{"compound": "Cs3Rh2H9", "space_group": "P63/mmc", "method": "ML-r²SCAN", "enthalpy of formation [eV per atom]": -0.35}
{"compound": "Mg2ZnS3", "space_group": "Cc", "system": "(010)-oriented surface, from the bulk band edges", "method": "ML-HSE06", "ionisation energy [eV]": 7.09}